* LaYH2I4 (space group P-6m2): ML-r²SCAN+rVV10 shifted to the HSE06 gap predicted absorption threshold measured from the band-gap energy 0.255 eV
* tetragonal K2Pa2O5Br2 (space group I4/mmm): ML-r²SCAN shifted to the HSE06 gap with spin–orbit coupling predicted absorption threshold measured from the band-gap energy 0.400 eV
* triclinic C10H20CdO12 (space group P-1): ML-r²SCAN+rVV10 shifted to the HSE06 gap predicted absorption threshold measured from the band-gap energy 0.077 eV
* triclinic Cu5(AsO4)4 (space group P-1): ML-r²SCAN+U shifted to the HSE06 gap predicted absorption threshold measured from the band-gap energy 0.059 eV
* tetragonal Sr3KF7 (space group P-4): ML-r²SCAN shifted to the HSE06 gap predicted absorption threshold measured from the band-gap energy 0.105 eV
* hexagonal KLiBeH4 (space group P6_3): ML-r²SCAN shifted to the HSE06 gap predicted absorption threshold measured from the band-gap energy 0.167 eV
* orthorhombic In2W3O12: ML-r²SCAN shifted to the HSE06 gap predicted absorption threshold measured from the band-gap energy 0.112 eV
* C6H2N3O7Tl (space group P21/c): ML-r²SCAN+rVV10 shifted to the HSE06 gap predicted absorption threshold measured from the band-gap energy 0.067 eV